Estimates, from a fitted model

Table. ML-estimated enthalpy of formation [eV/atom].
Mo0.8W0.2Te2 | -0.27
SbH3Cl4O13 | -0.34
ordered Ba0.5Ca0.5SiO3 | -3.39
Pd3Mo | -0.08
YWO2F5 | -3.26
La4ZrTe6S2 | -1.79
H2Se (selane) | -0.06
SbIr | -0.33
K2YNO5 | -1.96
Y5Rh2 (C2/c) | -0.59
BaPd | -0.58
RbIBr2 (rubidium dibromoiodate) | -1.12
Y5Ni2 | -0.28
ScF2 (scandium(II) fluoride) | -3.69
Eu2B2F2O5 | -3.35
Zr1.03S0.03Se1.97 | -1.51